Estimated by a model fitted to DFT

Task: estimate the ML-estimated r²SCAN+rVV10 result for the C(0001) (graphite type)–W(110) interface (remark: this method failed its lab check).
Answer: work of separation 0.67 J/m²

Q: What does ML-estimated r²SCAN+rVV10 give for Pt(100) (Fm$\bar{3}$m) on an AuSn(10$\bar{1}$1) (P6$_3$/mmc) substrate?
A: The work of separation is 3.36 J/m².

Q: What does ML-estimated r²SCAN+rVV10 give for ZrMo$_2$O$_8$(001) (C2/c) on a SrTiO$_3$(100) (Pm$\bar{3}$m) substrate?
A: The work of separation is 1.08 J/m².

Task: estimate the ML-estimated r²SCAN+rVV10 result for AlGaAs$_2$(100) (P$\bar{4}$m2) [zincblende (110)] on a CaMg$_2$Sb$_2$(0001) (P$\bar{3}$m1) substrate.
Answer: work of separation 0.84 J/m²

Task: estimate the ML-estimated r²SCAN+rVV10 result for BaF$_2$(110) (Fm$\bar{3}$m) on a Ba$_2$TiO$_4$(10$\bar{1}$) (P2$_1$/c) substrate.
Answer: work of separation 0.83 J/m²

Q: What does ML-estimated r²SCAN+rVV10 give for Cr$_3$Si(100) (Pm$\bar{3}$n) on a Rh(111) (Fm$\bar{3}$m) substrate?
A: The work of separation is 5.4 J/m².

Task: estimate the ML-estimated r²SCAN+rVV10 result for CuAlTe$_2$(001) (I$\bar{4}$2d) on a CsCl(110) (Pm$\bar{3}$m) substrate.
Answer: work of separation 0.22 J/m²

Q: What does ML-estimated r²SCAN+rVV10 give for TaN(10$\bar{1}$1) (P$\bar{6}$m2) on a Ba$_2$Nb$_5$O$_9$(001) (P4/mmm) substrate?
A: The work of separation is 2.45 J/m².

Task: estimate the ML-estimated r²SCAN+rVV10 result for Pm-3m LaPb3(111) on Pm-3m Ti3AlC(111).
Answer: work of separation 2.33 J/m²

Q: What does ML-estimated r²SCAN+rVV10 give for Ni$_3$P(101) (I$\bar{4}$) on a Cd(0001) (P6$_3$/mmc) substrate?
A: The work of separation is 2.05 J/m².

Task: estimate the ML-estimated r²SCAN+rVV10 result for Zr$_2$Ni(101) (I4/mcm) on a WC(10$\bar{1}$1) (P$\bar{6}$m2) substrate.
Answer: work of separation 4.36 J/m²

Q: What does ML-estimated r²SCAN+rVV10 give for TiSe$_2$(0001) (P$\bar{3}$m1) on an IrGe(001) (Pnma) substrate?
A: The work of separation is 0.78 J/m².

Task: estimate the ML-estimated r²SCAN+rVV10 result for Tl(0001) (P6$_3$/mmc) on a MgPd(100) (Pm$\bar{3}$m) substrate.
Answer: work of separation 2.23 J/m²

Task: estimate the ML-estimated r²SCAN+rVV10 result for LuRh$_2$(111) (Fd$\bar{3}$m) on a ThRh$_3$(111) (Pm$\bar{3}$m) substrate.
Answer: work of separation 3.71 J/m²

Task: estimate the ML-estimated r²SCAN+rVV10 result for the rock salt-type TaC(001)–Sc(0001) interface (remark: this method has passed no lab check, and failed one on pairs that react).
Answer: work of separation 3.14 J/m²

Task: estimate the ML-estimated r²SCAN+rVV10 result for C2/m TaAs2(20-1) on Cmcm TiSi2(001).
Answer: work of separation 2.49 J/m²

Q: What does ML-estimated r²SCAN+rVV10 give for V$_8$N(110) (P4$_2$/mnm) on a Tm(0001) (P6$_3$/mmc) substrate?
A: The work of separation is 3.4 J/m².

Task: estimate the ML-estimated r²SCAN+rVV10 result for Re(0001) (P6$_3$/mmc) on a Pd$_4$S(110) (P$\bar{4}$2$_1$c) substrate.
Answer: work of separation 4.56 J/m²

Task: estimate the ML-estimated r²SCAN+rVV10 result for Rh$_2$P(111) (Fm$\bar{3}$m) on a LaSn$_3$(100) (Pm$\bar{3}$m) substrate.
Answer: work of separation 2.52 J/m²

Q: What does ML-estimated r²SCAN+rVV10 give for P4/mmm TiAl(101) on P63/mmc Ho(10-10)?
A: The work of separation is 2.82 J/m².

Task: estimate the ML-estimated r²SCAN+rVV10 result for ZrRu(100) (Pm$\bar{3}$m) on a NbTe$_2$(20$\bar{1}$) (C2/m) substrate.
Answer: work of separation 2.51 J/m²

Task: estimate the ML-estimated r²SCAN+rVV10 result for BaF$_2$(111) (Fm$\bar{3}$m) on a Bi$_2$O$_3$(010) (P2$_1$/c) substrate.
Answer: work of separation 0.31 J/m²

Task: estimate the ML-estimated r²SCAN+rVV10 result for Ta$_2$GaC(0001) (P6$_3$/mmc) on a Si(110) (Fd$\bar{3}$m) substrate (remark: this method failed a lab check: work of separation).
Answer: work of separation 4.24 J/m²

Task: estimate the ML-estimated r²SCAN+rVV10 result for Mo$_2$GaC(10$\bar{1}$0) (P6$_3$/mmc) on a NaBr(110) (Fm$\bar{3}$m) substrate (remark: this method failed a lab check: work of separation).
Answer: work of separation 0.33 J/m²